# Estimates from a network trained on simulations for real and hypothetical materials

With ML-r2SCAN+U, we obtain for BaMnTeO₆ (space group P312) an effective mass (holes) of 9.0 mₑ. Calculations on LiTlZn₂O₄ (space group I4̄2m) with ML-r²SCAN yield an effective mass (holes) of 1.74 mₑ. With ML-r²SCAN, we obtain for LiLaPt₂O₄ (space group P4₂/mmc) an effective mass (holes) of 1.19 mₑ. With ML-r²SCAN, we obtain for La₅O₄(SeO₃)₂I₃ (space group C2/m) an effective mass (holes) of 2.21 mₑ. With ML-r2SCAN+rVV10, we obtain for RbCrH·H2O (space group Cmc21) an effective mass (holes) of 8.3 mₑ. With ML-r²SCAN, we obtain for Ti₄Ge₃PtO₁₆ (space group I4₁md) an effective mass (holes) of 2.48 mₑ. With ML-r2SCAN+U, we obtain for Rb₂CuCl₃F (space group Amm2) an effective mass (holes) of 3.7 mₑ. Calculations on C₁₀H₆NaNO₂ (space group C2/c) with ML-r2SCAN+rVV10 yield an effective mass (holes) of 7.4 mₑ. Calculations on Mg₂Ti₆O₁₁N₂ (space group Cm) with ML-r²SCAN yield an effective mass (holes) of 7.0 mₑ. With ML-r²SCAN, we obtain for Er₃Ac₅O₁₂ (space group Ia3̄d) an effective mass (holes) of 2.85 mₑ. With ML-r2SCAN+rVV10, we obtain for Sn₉H₇I₂Mo (space group P1̄) an effective mass (holes) of 1.18 mₑ. With ML-r2SCAN+rVV10, we obtain for KPuS4 (space group P21/c) an effective mass (holes) of 4.0 mₑ.